Estimated by a model fitted to DFT

| compound | method | remark | work of separation [J/m²] |
|---|---|---|---|
| film of cubic NaCl(110) on orthorhombic CaTiO₃(001) | surrogate r2SCAN+rVV10 | - | 0.87 |
| film of hexagonal MoC(10-10) on Mn5Si3-type Y₅Si₃(0001) | surrogate r2SCAN+rVV10 | - | 3.18 |
| film of fcc Au(100) on cubic antiperovskite Ca₃PN(100) | surrogate r2SCAN+rVV10 | this method failed a lab check: work of separation | 1.85 |
| film of orthorhombic ScSi(010) on cubic HoTl(111) | surrogate r2SCAN+rVV10 | - | 1.88 |
| PbWO₄(001) (scheelite structure)/Cu₃Au(111) interface | surrogate r2SCAN+rVV10 | this method failed a lab check: a work of adhesion's change between two substrates | 0.74 |
| film of cubic ZrIr₃(110) on α-CdP₂(100) | surrogate r2SCAN+rVV10 | this method failed a lab check: work of separation | 2.96 |
| P42/n Zr3Si(110) on I4/mmm BaO2(001) | surrogate r2SCAN+rVV10 | this method failed a lab check: work of separation | 7.4 |
| film of orthorhombic InVO₄(001) on chalcopyrite-type CuPN₂(110) | surrogate r2SCAN+rVV10 | - | 2.19 |
| film of perovskite LaLuO₃(100) on rhombohedral CsGeI₃(11-20) | surrogate r2SCAN+rVV10 | - | 0.45 |
| film of Cu3Au-type PaIr₃(100) on D8m V₅Si₃(101) | surrogate r2SCAN+rVV10 | - | 5.57 |
| P-3m1 CaMg2N2(0001) on F-43m SiC(110) | surrogate r2SCAN+rVV10 | - | 2.25 |
| film of hexagonal AlB₂(10-12) on α-Al(100) | surrogate r2SCAN+rVV10 | - | 2.05 |
| film of tetragonal CoSn₂(100) on bcc V(110) | surrogate r2SCAN+rVV10 | - | 2.83 |
| P42/mnm RuO2(110) on F-43m ScPtSb(110) | surrogate r2SCAN+rVV10 | this method failed a lab check: work of separation | 2.83 |
| film of cubic Nb₃Sn(111) on cubic CaF₂(111) | surrogate r2SCAN+rVV10 | this method failed a lab check: work of separation | 0.87 |
| film of orthorhombic Cr₃C₂(001) on orthorhombic KCuO₂(010) | surrogate r2SCAN+rVV10 | this method failed a lab check: work of separation | 0.6 |
| film of tetragonal Ta₅Si₃(110) on cubic TlBr(110) | surrogate r2SCAN+rVV10 | this method failed a lab check: work of separation | 1.45 |
| film of cubic BaF₂(110) on β-KBiS₂(10-14) | surrogate r2SCAN+rVV10 | - | 0.55 |
| film of cubic LaMg(100) on orthorhombic BaGeO₃(001) | surrogate r2SCAN+rVV10 | this method failed a lab check: work of separation | 0.82 |
| I4/mcm TiSb2(112) on P-62m Pt2Ge(11-21) | surrogate r2SCAN+rVV10 | - | 2.32 |
| ThO₂(110) (fluorite structure)/Sc(0001) interface | surrogate r2SCAN+rVV10 | this method failed a lab check: a work of adhesion's change between two substrates | 1.69 |
| film of tetragonal Zr₂Ni(101) on hexagonal PbI₂(0001) | surrogate r2SCAN+rVV10 | this method failed a lab check: work of separation | 1.01 |
| film of tetragonal Ni₃P(110) on β′-TaRu(101) | surrogate r2SCAN+rVV10 | - | 3.85 |
| film of orthorhombic Fe₃C(010) on trigonal CaSb₂O₆(11-20) | surrogate r2SCAN+rVV10 | this method failed a lab check: work of separation | 3.51 |